Estimated by a model fitted to DFT

tetragonal Nb<sub>5</sub>Te<sub>4</sub>(100) on cubic CsCl(110) was studied in ML-estimated r2SCAN+rVV10 (remark: this method failed a lab check: work of separation), where its work of separation equals 0.17 J/m².
Within ML-estimated r2SCAN+rVV10, tetragonal TaAs(103) on cubic RbBr(100) (remark: this method failed a lab check: work of separation) is found to have a work of separation of 0.31 J/m².
Within ML-estimated r2SCAN+rVV10, P4/mbm Ta3B2(100) on P-6m2 WC(10-10) is found to have a work of separation of 5.27 J/m².
Within ML-estimated r2SCAN+rVV10, orthorhombic Cu<sub>2</sub>SnTe<sub>3</sub>(010) on chalcopyrite AgAlTe<sub>2</sub>(110) (remark: this method failed a lab check: work of separation) is found to have a work of separation of 0.82 J/m².
Fm-3m ThP(100) on P4/mmm TiAl(101) was studied in ML-estimated r2SCAN+rVV10, where its work of separation equals 2.18 J/m².
Within ML-estimated r2SCAN+rVV10, D03 LaMg<sub>3</sub>(110) on cubic CdTe(110) (remark: this method failed a lab check: work of separation) is found to have a work of separation of 1.18 J/m².
Within ML-estimated r2SCAN+rVV10, Fm-3m Al(111) on P63mc PbI2(0001) (remark: this method failed a lab check: work of separation) is found to have a work of separation of 0.26 J/m².
cubic CoGa(110) on CaF2-type NiSi<sub>2</sub>(110) was studied in ML-estimated r2SCAN+rVV10, where its work of separation equals 2.69 J/m².
tetragonal InBi(001) on NaCl-type ThP(100) was studied in ML-estimated r2SCAN+rVV10, where its work of separation equals 0.72 J/m².
B2 SmRh(100) on hexagonal Pt<sub>2</sub>Ge(10-11) was studied in ML-estimated r2SCAN+rVV10, where its work of separation equals 3.84 J/m².
cubic LaPd<sub>3</sub>(111) on hexagonal MoTe<sub>2</sub>(0001) was studied in ML-estimated r2SCAN+rVV10 (remark: this method failed a lab check: work of separation), where its work of separation equals 1.28 J/m².
Within ML-estimated r2SCAN+rVV10, rhombohedral Pt<sub>2</sub>Te<sub>3</sub>(0001) on cubic Pd<sub>3</sub>Sn(100) is found to have a work of separation of 1.86 J/m².
Fd-3m ZrW2(111) on Fm-3m LaMg3(111) was studied in ML-estimated r2SCAN+rVV10, where its work of separation equals 3.85 J/m².
Within ML-estimated r2SCAN+rVV10, an Ir(111)/YAlO<sub>3</sub>(010) (orthorhombic perovskite type) stack (remark: this method failed a lab check: a work of adhesion's change between two substrates) is found to have a work of separation of 2.21 J/m².
Within ML-estimated r2SCAN+rVV10, monoclinic Ti<sub>8</sub>Se<sub>3</sub>(20-1) on marcasite-type OsSb<sub>2</sub>(010) (remark: this method failed a lab check: work of separation) is found to have a work of separation of 3.49 J/m².
tetragonal CoPt(101) on cubic ZnGa<sub>2</sub>O<sub>4</sub>(110) was studied in ML-estimated r2SCAN+rVV10 (remark: this method failed a lab check: work of separation), where its work of separation equals 1.18 J/m².
trigonal HfTe<sub>2</sub>(0001) on monoclinic Bi<sub>2</sub>O<sub>3</sub>(010) was studied in ML-estimated r2SCAN+rVV10 (remark: this method failed a lab check: work of separation), where its work of separation equals 0.23 J/m².
L12 ThRh<sub>3</sub>(110) on hexagonal Re(0001) was studied in ML-estimated r2SCAN+rVV10, where its work of separation equals 4.65 J/m².
Al(001) on Sr-ended SrZrO3(101) (orthorhombic perovskite structure) was studied in ML-estimated r2SCAN+rVV10 (remark: this method failed a lab check: a work of adhesion's change between two substrates), where its work of separation equals 1.07 J/m².
Within ML-estimated r2SCAN+rVV10, tetragonal Bi<sub>2</sub>O<sub>2</sub>Se(112) on orthorhombic CaBr<sub>2</sub>(010) is found to have a work of separation of 0.58 J/m².
cubic CsBr(110) on orthorhombic Rh<sub>2</sub>S<sub>3</sub>(001) was studied in ML-estimated r2SCAN+rVV10, where its work of separation equals 0.57 J/m².
tetragonal FePd(101) on cubic Cu<sub>3</sub>Au(111) was studied in ML-estimated r2SCAN+rVV10, where its work of separation equals 3.4 J/m².
cubic Nb<sub>3</sub>Sn(111) on monoclinic LuNbO<sub>4</sub>(22-1) was studied in ML-estimated r2SCAN+rVV10 (remark: this method failed a lab check: work of separation), where its work of separation equals 1.74 J/m².
Within ML-estimated r2SCAN+rVV10, B1 TbTe(100) on orthorhombic WP<sub>2</sub>(021) is found to have a work of separation of 1.61 J/m².